# Surrogate-model predictions

Task: estimate the ML model of the study of adsorption in HSE06+D4 (starting from r2SCAN+rVV10's structures) result for the ruthenium(111) surface (space group Fm-3m).
Answer: oxygen adsorption energy E_ads at the HSE06-D4 level -0.22 eV

Task: estimate the ML-RPBE result for the Ag3 In1 Sr1(001) surface (space group Cm).
Answer: ΔE_O (RPBE) -0.23 eV

Task: estimate the ML-BEEF-vdW, on RPBE's structures result for the N1 Pa2 Zr1(001) surface (space group P4/nmm).
Answer: BEEF-vdW hydrogen adsorption energy E_ads -0.12 eV

Q: What does ML-RPBE give for the As5 Au4 Mg6 Pt5(103) surface (space group P-4m2)?
A: The ΔE_Cl (RPBE) is -1.25 eV.

Q: What does ML-RPBE give for the iron monoantimonide(011) surface (space group Pnma)?
A: The ΔE_N (RPBE) is 0.47 eV.

Q: What does ML-DFT (r2SCAN) give for the (120) surface of CoFeAs (space group Amm2)?
A: The NH3 adsorption energy (r2SCAN) is -1.02 eV.

Task: estimate the ML model of the study of adsorption in HSE06+D4 (starting from r2SCAN's structures) result for the (210) surface of Ti3Zn2C (space group P4132).
Answer: chlorine adsorption energy E_ads at the HSE06-D4 level -3.05 eV

Q: What does ML-RPBE give for the Ga1 Nb14 Ta1(100) surface (space group P4/mmm)?
A: The ΔE_N (RPBE) is -2.33 eV.

Task: estimate the ML-RPBE result for the (130) surface of Ca2BeP2 (space group Cmc21).
Answer: ΔE_O (RPBE) -0.57 eV

Q: What does an ML model of the study of adsorption in HSE06+D4 (starting from r2SCAN+rVV10's structures) give for the Cu2 Hg1 Sn1 Te4(100) surface (space group P2_1)?
A: The CO adsorption energy (HSE06+D4) is -0.50 eV.

Q: What does an ML model of the study of adsorption in HSE06 (starting from r2SCAN's structures) give for the C2 Cd4 Nb3(0001) surface (space group R-3m)?
A: The ΔE_H* (HSE06) is 0.26 eV.

Q: What does ML-DFT (r2SCAN) give for the (210) surface of RuP (space group Pm-3m)?
A: The carbon adsorption energy calculated with the r²SCAN functional is 3.28 eV.

Q: What does ML-DFT (r2SCAN) give for the Pt4 Y3 Zn4(001) surface (space group Immm)?
A: The NH3 adsorption energy (r2SCAN) is -0.98 eV.

Task: estimate the ML-RPBE result for the Hf1 Mo1(100) surface (space group Imma).
Answer: RPBE adsorption energy of OH -1.89 eV

Task: estimate the ML-RPBE result for the Ga2 Mg2 O5(01-1) surface (space group P-1).
Answer: ΔE_H (RPBE) 1.17 eV

Task: estimate the ML-RPBE result for the B4 Ga1 Gd1(100) surface (space group Pbam).
Answer: ΔE_S (RPBE) -2.23 eV